# Predictions of a model fitted to DFT

ML-r2SCAN run on Ag1 Mg3 Zr12 (No. 123) finished: reflectivity for light of wavelength 650 nm = 61.8 %
ML-r²SCAN+rVV10 shifted to the HSE06 gap run on CeTeI (Pbca) finished: Δn(589 nm) = 0.155
ML-r2SCAN run on Lu4 Si3 (No. 38) finished: magnetization M = 0.001 μB per atom
ML-r2SCAN run on As2 Hf1 Ni2 (No. 129) finished: ρ × λ (best axis) = 18.0 ×10⁻¹⁶ Ω m²
ML-r2SCAN run on Ag1 Pb1 Ru1 (No. 11) finished: Young modulus = 63 GPa
ML-r2SCAN run on In1 Sc1 Si8 W5 (No. 31) finished: fraction of incident sunlight absorbed by an opaque specimen = 51.6 %
ML-r²SCAN+rVV10 run on Ca8Mo3Pb24NO4 (P1) finished: volume-normalised absorption cross-section of a small spherical particle in water over 700–1350 nm = 3.78 μm²/μm³
ML-r2SCAN run on As2 Ba1 O5 Zn1 (No. 154) finished: electron-polaron mass m_pol = 3.56 m0